Machine-learning estimates, not calculations

LaCuO3(11-20) (R-3c)/Si(110) (Fd-3m) stack
functional: ML-predicted r2SCAN+rVV10
remark: this method failed a lab check: work of separation
work of separation: 4.5 J/m²

BaZnOS(110) (Cmcm)/InSe(0001) (P-6m2) stack
functional: ML-predicted r2SCAN+rVV10
work of separation: 0.4 J/m²

Hf5Te4(110) (I4/m)/LaNi2(100) (Fd-3m) stack
functional: ML-predicted r2SCAN+rVV10
work of separation: 1.9 J/m²

LaRh(010) (Cmcm)/YSi2(10-10) (P6/mmm) stack
functional: ML-predicted r2SCAN+rVV10
work of separation: 2.5 J/m²

Ba2Nb5O9(001) (P4/mmm)/CuAu3(111) (Pm-3m) stack
functional: ML-predicted r2SCAN+rVV10
work of separation: 1.6 J/m²

FePt(100) (P4/mmm)/PtCoO2(0001) (R-3m) stack
functional: ML-predicted r2SCAN+rVV10
work of separation: 5.2 J/m²

Pt(100) (Fm-3m)/CuInTe2(103) (I-42d) stack
functional: ML-predicted r2SCAN+rVV10
remark: this method failed a lab check: work of separation
work of separation: 2.6 J/m²

InGaZnO4(11-20) (R3m)/GeS(100) (Pnma) stack
functional: ML-predicted r2SCAN+rVV10
work of separation: 0.7 J/m²